Estimates, from a fitted model

# ML-estimated a-axis lattice constant [ångströms]; ML-estimated shear modulus [GPa]; ML-estimated Debye temperature Θ_D [K]; ML-estimated elastic modulus [gigapascals]; ML-estimated thermal conductivity k [W m⁻¹ K⁻¹]
La5Sn3Br0.8Cl0.2 (space group P63/mcm) 10.3 27.4 200 70 0.95
cubic InIr₄Pr (space group No. 216) 7.5 65 220 179 6.6
tetragonal Fe₂Si₂Sr (space group No. 139) 4.01 57 380 141 4.69
SrNdAlO4 (space group I4/mmm) 3.89 92 540 222 3.52
NiHfF6 (space group R-3) 5.44 29.0 310 60 3.28
tetragonal N₃Ni₂O₂Pr₃ (space group No. 139) 3.69 67 350 173 3.62
CaZn3Si4O12 (space group Im-3) 9.0 53 550 138 2.49
K2TiFeS3O12 (space group P213) 8.1 26.7 390 67 1.90